# Learned estimates of DFT results

When a (110)-oriented F4FeMn surface in P21/c is calculated with ML-r²SCAN+U, the surface energy is 0.61 J/m2.
When Rb2Cr4O7 in P21/m is calculated with ML-DFT (r2SCAN), the electronic permittivity is 4.40.
When the HfO2–Hf3Ni interface is calculated with ML-DFT (r2SCAN) (remark: a learned potential made the glass), the unrelaxed work of separation is 3.79 J/m².
When a (103)-oriented As3CrTa2Zr3 surface in I4/mmm is calculated with ML-DFT-PBEsol, the work function is 3.88 eV.
When Cs2I in P4/nmm is calculated with ML-vdW-DF3-opt2, the estimated band gap is 0.00 eV.
When Hf3Mo4S14 in P312 is calculated with ML-r²SCAN+rVV10 (remark: without LO-TO splitting), the highest zone-center phonon frequency is 434 cm-1.
When YMoN3 in Cmcm is calculated with ML-DFT (r2SCAN), the electronic permittivity is 8.6.
When a (110)-oriented GeNbZr surface in P4/nmm is calculated with ML-DFT (r2SCAN), the surface energy is 2.12 J/m2.
We ran ML-DFT (r2SCAN) on the (110) surface of BiP2 in Immm and found that its adsorption energy of S by r2SCAN is -0.37 eV.
We ran ML-r²SCAN+rVV10 on amorphous Zr92Sr8 oxide (remark: a learned potential made the glass) and found that its Young's modulus is 130 GPa.
We ran ML-HSE06 + spin-orbit coupling on Al0.375Ga0.625P/Ge on GaP(001) (remark: this method failed a lab check) and found that its hole barrier from the first layer into the second is -1.54 eV.
When P4/mmm BaNb7O9(001)/P4mm PbTiO3(210) is calculated with ML-r²SCAN+rVV10 with HSE06 band edges (remark: this method failed a lab check), the electron barrier is 0.49 eV.
We ran ML-hybrid DFT (HSE06) on Fe replacing Zr (Fe_Zr) in Nb2O8ZnZr in P2 (remark: further charges may be stable) and found that its transition level above valence band (+1/0) is 0.80 eV.
We ran ML-r²SCAN+rVV10 with HSE06 band edges on Ta replacing Cd (Ta_Cd) in Cd5S4Se in R3m (in the growth that favours it most) (remark: further charges may be stable) and found that its formation energy with Fermi level in mid gap is 1.43 eV.
We ran ML-r²SCAN0 on Y2AgCuO4 in Pmm2 and found that its electronic permittivity is 3.99.
When Ba3N5Sb3Sr10 in Pmmm is calculated with ML-r²SCAN+rVV10, the estimated band gap is 0.00 eV.
When an amorphous SiO2/HfO2 stack with an oxide layer whose cations are 75% radium and 25% praseodymium is calculated with ML-DFT (r2SCAN) (remark: a learned potential made the glass; this method failed a lab check; the HfO2 is largely crystalline), the threshold shift is -1.014 V.
We ran ML-r²SCAN+rVV10 on Pnma Sb2S3(100) with a Fd-3m NdPt2(100) overlayer (remark: this method failed a lab check) and found that its work of separation is 2.21 J/m².
We ran ML-DFT (r2SCAN) on a neutral vacancy on the Ge sublattice (V_Ge) in Ca3Ge3Zn in P4/mmm (Ge-rich) and found that its formation energy is 1.19 eV.
We ran ML-DFT (r2SCAN) on Al9C3Y2 in Cmcm and found that its formation energy is -0.33 eV/atom.
We ran ML-DFT (r2SCAN) on the ZrO2–crystalline NbCuN2 interface, with 4.5 O/nm² at the interface (remark: a learned potential made the glass) and found that its unrelaxed work of separation is 3.87 J/m².
We ran ML-DFT (r2SCAN) on CoNiU in I4/m and found that its bulk modulus is 148 GPa.
We ran ML-DFT (r2SCAN) on the Al2O3–HfAu interface (remark: a learned potential made the glass) and found that its unrelaxed work of separation is 2.36 J/m².
When PdBi2/WS2 monolayer is calculated with ML-r²SCAN+rVV10 with HSE06 band edges (remark: this method failed a lab check), the electron barrier is 0.34 eV.
When In5Pt2Y in P2/c is calculated with ML-DFT (r2SCAN), the estimated band gap is 0.00 eV.
We ran ML-DFT (r2SCAN) on a (110)-oriented K3NO3PRb surface in P213 and found that its surface energy is 0.36 J/m2.
When bilayer MgAsSe3 is calculated with ML-r²SCAN+rVV10 (remark: this method failed a lab check), the work of separation is 0.242 J/m².
When BaCrSi4O10 in P4/ncc is calculated with ML-r²SCAN+U, the shear modulus is 31.4 GPa.
We ran ML-r²SCAN+D4 on Li4Tb(Ge6H4O3N)4(OH)·3H2O in P1 and found that its bulk modulus is 25.9 GPa.
We ran ML-DFT (r2SCAN) on a dilute Sn solute in Cu in Fm-3m and found that its heat of solution from its element is 0.53 eV.
We ran ML-r²SCAN+rVV10 on R-3m CaUO4(01-12) with a C2/m CuAl(11-2) overlayer (remark: this method failed a lab check) and found that its work of separation is 1.63 J/m².
We ran ML-r²SCAN+rVV10 on C24H36N2O4S2 in P-1 and found that its hole mass is 10.6 m_e.